Predictions of a model fitted to DFT for materials that may not exist (not simulated directly).

With ML-r²SCAN, we obtain for amorphous Fe72Ti5B23 (at.%) (remark: a learned potential made the glass) a formation energy of 0.0 eV/atom.

Calculations on Al0.875Ga0.125As0.25P0.6875Sb0.0625/AlAs on Ge(110) with ML-HSE06 with spin–orbit coupling (remark: this method failed a lab check) yield an electron barrier from the first layer into the second of 0.1 eV.

Calculations on the Ti-Y-Bi compound TiYBi (I4/mmm, #139) with ML-r2SCAN+rVV10 yield a plasma frequency of 2.2 eV.

Calculations on manganese bismuth tungsten oxide (MnBiWO6) (P42nm, #102) with ML-HSE yield an electronic permittivity of 5.9.

Calculations on Fe1 O8 Sb1 Sn2 (011) (P2, #3) with ML-r²SCAN yield an ionization potential of 7.1 eV.

Calculations on Br6 Pa1 Sb1 Tl2 (C2, #5) with ML-r2SCAN+rVV10 yield an energy of formation of -1.1 eV per atom.

Calculations on NiAl(110) on TaN(10−10) (tungsten carbide structure) with ML-r2SCAN+rVV10 (remark: this method failed a lab check) yield a work of separation of 2.0 J/m².

With ML-r2SCAN+rVV10, we obtain for GdSb(100) on MgF2(100) (remark: this method failed a lab check) a work of separation of 0.6 J/m².